Estimates from a network trained on simulations for known or invented materials (not simulated directly).

1. monoclinic Zr4Ga2S (C2/m, no. 12): ML-r²SCAN resistivity at 300 K 53 μΩ cm
2. V4Fe2N (Pma2): ML-GGA-PBEsol resistivity at 300 K 115 μΩ cm
3. trigonal In2Ti3Se6 (P31m, no. 157): ML-PBEsol with spin–orbit coupling resistivity at 300 K 143 μΩ cm
4. hexagonal HoAgSn (P63mc, no. 186): ML-r²SCAN resistivity at 300 K 28 μΩ cm
5. trigonal Ti4SiGeBiP (P3m1, no. 156): ML-GGA-PBEsol resistivity at 300 K 37 μΩ cm
6. Ag2MnSe3S (P3m1): ML-r²SCAN resistivity at 300 K 108 μΩ cm
7. Ni9Ba7Ga2 (Pmma): ML-GGA-PBEsol resistivity at 300 K 88 μΩ cm
8. tetragonal ThMoN (P4/nmm, no. 129): ML-r²SCAN resistivity at 300 K 22 μΩ cm
9. hexagonal Ba2B6Ir11Ru3 (P-6m2, no. 187): ML-PBEsol with spin–orbit coupling resistivity at 300 K 31 μΩ cm
10. orthorhombic Zr2S (Pnnm, no. 58): ML-PBEsol with spin–orbit coupling resistivity at 300 K 114 μΩ cm
11. tetragonal ordered Mg0.5Zn0.5Rh (I-42m, no. 121): ML-r²SCAN resistivity at 300 K 9 μΩ cm
12. rhombohedral Ba3Ta2Ni4Sn7Ir (R-3m, no. 166): ML-r²SCAN resistivity at 300 K 70 μΩ cm
13. trigonal La3In4Ag (P31, no. 144): ML-r²SCAN resistivity at 300 K 125 μΩ cm
14. rhombohedral Ni3Mo3Si2 (R3m, no. 160): ML-GGA-PBEsol resistivity at 300 K 82 μΩ cm
15. Zr2Fe3Bi4Se8S4 (I-4): ML-GGA-PBEsol resistivity at 300 K 154 μΩ cm
16. MoNiP2 (P63/mmc): ML-r²SCAN resistivity at 300 K 23 μΩ cm
17. Ta3NbMoS10 (R3m): ML-PBEsol with spin–orbit coupling resistivity at 300 K 105 μΩ cm
18. orthorhombic Mg2CuSn2Au (Pmmm, no. 47): ML-r²SCAN resistivity at 300 K 11 μΩ cm
19. VCu2 (P4/nmm): ML-GGA-PBEsol resistivity at 300 K 10 μΩ cm
20. tetragonal Zr2ZnSb3 (P-4m2, no. 115): ML-r²SCAN resistivity at 300 K 41 μΩ cm
21. AlHf2 (P6/mmm): ML-r²SCAN resistivity at 300 K 27 μΩ cm
22. rhombohedral tantalum monoboride (R-3m, no. 166): ML-r²SCAN resistivity at 300 K 9 μΩ cm
23. orthorhombic NiPd2GaSi2 (Pmc21, no. 26): ML-r²SCAN resistivity at 300 K 21 μΩ cm
24. Hf2GeBi (R-3m): ML-r²SCAN resistivity at 300 K 30 μΩ cm